At the ML-r2SCAN+rVV10 level, a film of ScAlN2(010) [wurtzite (10-10)] on FeSe2(010) (remark: this method failed a lab check) shows a W_sep of 1.32 J/m^2.
At the ML-r2SCAN+rVV10 level, a film of TaS2(0001) on RbLaO2(0001) (remark: this method failed a lab check) shows a W_sep of 0.61 J/m^2.
At the ML-r2SCAN+rVV10 level, R-3m KPrO2(10-14) on I-42d CuGaS2(110) (remark: this method failed a lab check) shows a W_sep of 0.75 J/m^2.
At the ML-r2SCAN+rVV10 level, Pm-3m LaCd(111) on R-3m NaRhO2(0001) (remark: this method failed a lab check) shows a W_sep of 1.64 J/m^2.